| Crystal | Symmetry | System | Theory | Remark | Result |
|---|---|---|---|---|---|
| Ba3Pt2 | R-3m | neutral missing Pt atom (VPt), Pt-rich regime | ML-DFT-r2SCAN | - | E_form 1.58 eV |
| NaAuIn3Pb | Cmcm | - | ML-DFT-r2SCAN | - | ΔHf -0.20 eV per atom |
| Ti3GaN | P4/mbm | - | ML-DFT-r2SCAN | - | bulk modulus B 169 GPa |
| Al2MoO6 | P42/mnm | (110) face, from the bulk band edges | ML-DFT-r2SCAN | - | ionization energy 7.74 eV |
| Hf-terminated orthorhombic perovskite-type SrHfO3(101)–CuPd(110) interface | - | - | ML-r2SCAN+rVV10 with HSE06 band edges | - | n-SBH 3.05 eV |
| Cr2Ni9Bi4Pd9 | Pm | - | ML-DFT-r2SCAN | - | plasma energy ħω_p 2.54 eV |
| ZnCuGe7O16 | P-4b2 | Zn vacancy migration, ion charge: 2, path: the easiest | ML-HSE06 on a learned potential's paths | - | migration energy 1.60 eV |
| W3Ca–HfSiO4 interface | - | - | ML-DFT-r2SCAN | a learned potential made the glass | unrelaxed Wad 2.09 J m⁻² |
| TaFePt2 | I4/mmm | (213) face | ML-DFT-r2SCAN | - | surface energy per unit area 2.51 J m⁻² |
| Li3Ga3N4 | R3m | - | ML-DFT-r2SCAN | - | optical dielectric constant calculated with r2SCAN 5.56 |
| AgInAt4 | P212121 | - | ML-DFT-HSE06 | - | ε∞ 5.45 |
| amorphous 75La2O3-18Al2O3-7B2O3 (mol%) | - | - | ML-r2SCAN+rVV10 | a learned potential made the glass | modulus of elasticity in tension 81 GPa |
| vanadium oxyphosphate (VO(PO4)) | P4/n | Mo-for-vanadium substitution (Mo(V)) | ML-DFT-HSE06 | further charges may be stable | ε(+/0) − Ev 2.02 eV |
| fcc scandium | - | dilute Au impurity | ML-DFT-r2SCAN | - | solution enthalpy referenced to the pure solute element -1.49 eV |
| Zn7BeTeSe7 | R3m | O-for-Be substitution (OBe) | ML-r2SCAN with HSE06 band edges | further charges may be stable | ε(0/-) − Ev 0.84 eV |
| Li2(SiH4)(NH2) | R-3 | - | ML-DFT-r2SCAN | - | ΔHf -0.33 eV per atom |